Estimated by a model fitted to DFT

{"formula": "alpha-quartz silica", "sg": "P3_221, #154", "case": "Sn_Si–Ga_Si pair", "xc": "ML-predicted HSE", "pair binding energy for (Ga_Si–Sn_Si) (q = -1) formed from Ga_Si (q = -1) + Sn_Si (q = 0) (energy cost of separating the pair) [eV]": -0.05}
{"formula": "monoclinic zirconia", "case": "N_O–In_Zr pair", "xc": "surrogate HSE", "pair binding energy for EF at midgap (energy cost of separating the pair) [eV]": -0.17}
{"formula": "C", "sg": "Fd-3m", "case": "Ge on C's site next to interstitial Cl", "xc": "estimated HSE", "pair binding energy for (Ge_C–Cl_i) (q = 0) formed from Ge_C (q = 0) + Cl_i (q = 0) (energy cost of separating the pair) [eV]": 0.13}
{"formula": "2H-molybdenum disulfide", "sg": "P6_3/mmc, #194", "case": "N_S–Ge_Mo pair", "xc": "ML-HSE", "pair binding energy for (Ge_Mo–N_S) (q = 0) formed from Ge_Mo (q = 0) + N_S (q = 0) (energy cost of separating the pair) [eV]": 0.1}
{"formula": "GaN (gallium nitride)", "case": "Si_N–As_N pair", "xc": "ML-estimated HSE", "pair binding energy for (As_N–Si_N) (q = +3) formed from As_N (q = 0) + Si_N (q = +3) (energy cost of separating the pair) [eV]": 1.43}
{"formula": "cubic yttrium oxide", "sg": "Ia-3, #206", "case": "V_O–Cl_O pair", "xc": "ML-HSE", "pair binding energy for (Cl_O–V_O) (q = -1) formed from Cl_O (q = -1) + V_O (q = 0) (energy cost of separating the pair) [eV]": 0.38}
{"formula": "GaSb (gallium antimonide)", "case": "Mn_Ga–B_Ga pair", "xc": "ML-estimated HSE", "pair binding energy for (B_Ga–Mn_Ga) (q = 0) formed from B_Ga (q = 0) + Mn_Ga (q = 0) (energy cost of separating the pair) [eV]": 0.01}
{"formula": "Si (silicon)", "case": "N_Si–F_Si pair", "xc": "estimated HSE", "pair binding energy for EF at the VBM (energy cost of separating the pair) [eV]": 2.43}
{"formula": "β-gallium oxide", "case": "V_Ga–Ag_Ga pair", "xc": "ML-estimated HSE", "pair binding energy for (Ag_Ga–V_Ga) (q = -1) formed from Ag_Ga (q = 0) + V_Ga (q = -1) (energy cost of separating the pair) [eV]": 1.26}
{"formula": "4H-SiC", "sg": "P63mc", "case": "Re on C's site next to interstitial Co", "xc": "surrogate HSE", "pair binding energy for (Re_C–Co_i) (q = +1) formed from Re_C (q = 0) + Co_i (q = +1) (energy cost of separating the pair) [eV]": 0.99}
{"formula": "alpha-alumina", "sg": "R-3c, #167", "case": "Ta_Al–F_O pair", "xc": "ML-HSE", "pair binding energy for neutral pair from neutral constituents (energy cost of separating the pair) [eV]": 1.8}
{"formula": "GaAs (gallium arsenide)", "case": "Na_i–Be_Ga pair", "xc": "ML-predicted HSE", "pair binding energy for EF at the CBM (energy cost of separating the pair) [eV]": 0.34}